# Machine-learning estimates for materials that may not exist (not calculations)

[ML-r²SCAN with HSE06 band edges] PtGe2/AlGaAs2(001) interface (remark: this method failed a lab check): Schottky barrier Φ_n = 1.08 eV
[ML-r²SCAN] Hf3Ba on amorphous Al2O3 (remark: a learned potential made the glass; this method failed a lab check): effective work function = 3.24 eV